Machine-learning estimates, not calculations

crystal & symmetry & system & theory & remark & result \\
\hline
m-zirconia & - & niobium–sodium complex (Nb_Zr–Na_i) & ML-HSE & - & binding energy (positive if they attract) (between neutral defects) 1.15 eV \\
zinc-blende ZnS & F-43m, no. 216 & interstitial fluorine (F_i) diffusion, charge state -1 & ML-r²SCAN & - & migration barrier 1.3 eV \\
rhombohedral LaAlO3 & R-3c & Ba on La's site next to Sc on La's site & surrogate HSE & shallow levels aren't counted & transition level above valence band (+1/0) 0.4 eV \\
4H-SiC & P63mc & I on C's site next to Zn on Si's site & surrogate HSE & shallow levels aren't counted & transition level above valence band (0/-1) 2.69 eV \\
diamond-cubic silicon & Fd-3m, no. 227 & interstitial chromium (Cr_i) diffusion, charge state +1 & ML-estimated r²SCAN & - & migration barrier 0.75 eV \\
HfZrO4 (HZO) & Pc, no. 7 & yttrium–oxygen complex (Y_Hf–O_i), ordered alloy phase & surrogate HSE & - & binding energy (positive if they attract) (Y_Hf(0) + O_i(+2) → Y_Hf–O_i(+2)) 0.67 eV \\
W & Im-3m & Mn migration by the vacancy mechanism, bcc, on W's site, paired with a vacancy of W & ML-r²SCAN & - & migration barrier 1.95 eV \\
zinc-blende cadmium telluride & - & copper–gallium complex (CuCd–GaTe) & surrogate HSE & - & binding energy (positive if they attract) (between neutral defects) 0.7 eV \\
zinc-blende SiGe & - & sulfur–vacancy complex (SGe–VSi), ordered alloy phase & estimated HSE & - & binding energy (positive if they attract) (Fermi level at the valence band's top) 1.57 eV \\
fluorite-type cobalt disilicide & Fm-3m, no. 225 & vacancy-assisted diffusion of substitutional chromium on cobalt sites & estimated r²SCAN & - & migration barrier 2.52 eV \\
HfO2 & Pca21 & vanadium migration by the interstitial mechanism, polar orthorhombic, charge +3 & ML-predicted HSE & - & migration barrier 2.68 eV \\
corundum (alumina) & - & beryllium–phosphorus complex (BeAl–PAl) & ML-estimated HSE & - & binding energy (positive if they attract) (Be_Al(-1) + P_Al(-2) → Be_Al–P_Al(-3)) -0.36 eV \\
wurtzite zinc oxide & - & magnesium–fluorine complex (Mg_Zn–F_i) & estimated HSE & - & binding energy (positive if they attract) (Mg_Zn(0) + F_i(-1) → Mg_Zn–F_i(-1)) 0.3 eV \\
wurtzite AlN & P63mc & Re on Al's site next to Y on Al's site & ML-predicted HSE & - & binding energy (positive if they attract) (Re_Al(+3) + Y_Al(0) → Re_Al–Y_Al(+3)) 0.04 eV \\
C & Fd-3m & Au on C's site next to interstitial vanadium (V, which isn't a vacancy) & ML-estimated HSE & - & binding energy (positive if they attract) (Au_C(0) + vanadium_i(+2) → Au_C–vanadium_i(+2)) 2.92 eV \\
wurtzite GaN & P63mc & Hf on Ga's site next to a vacancy of Ga & surrogate HSE & shallow levels aren't counted & transition level above valence band (0/-1) 1.38 eV \\
ZrSiO4 & I41/amd & Nb on Zr's site next to Re on Zr's site & estimated HSE & - & binding energy (positive if they attract) (Nb_Zr(+1) + Re_Zr(+3) → Nb_Zr–Re_Zr(+4)) -0.86 eV \\
β-gallium oxide & C2/m, no. 12 & interstitial molybdenum (Mo_i) diffusion, charge state +3 & ML-predicted HSE & - & migration barrier 1.53 eV \\
2H-MoS2 & P63/mmc & Mg on Mo's site next to Sn on Mo's site & ML-HSE & - & binding energy (positive if they attract) (Mg_Mo(0) + Sn_Mo(-1) → Mg_Mo–Sn_Mo(-1)) 0.84 eV \\
beta-silicon nitride & - & aluminum–arsenic complex (AlSi–AsN) & estimated HSE & - & binding energy (positive if they attract) (Al_Si(0) + As_N(+2) → Al_Si–As_N(+2)) 1.65 eV \\
zinc-blende indium phosphide & F-43m, no. 216 & interstitial oxygen (O_i) diffusion, charge state -2 & ML-r²SCAN & - & migration barrier 1.84 eV \\
zinc-blende gallium arsenide & - & carbon–gallium complex (C_Ga–Ga_i) & ML-predicted HSE & - & binding energy (positive if they attract) (C_Ga(+1) + Ga_i(+1) → C_Ga–Ga_i(+2)) 1.27 eV \\
alpha-quartz silica & P3_221, no. 154 & lutetium–fluorine complex (Lu_Si–F_i) & ML-estimated HSE & shallow levels aren't counted & transition level above valence band (-1/-2) 3.5 eV \\
tetragonal strontium titanate & I4/mcm, no. 140 & indium–niobium complex (InSr–NbSr) & surrogate HSE & - & binding energy (positive if they attract) (Fermi level at the host's own trapped hole's level) 0.04 eV \\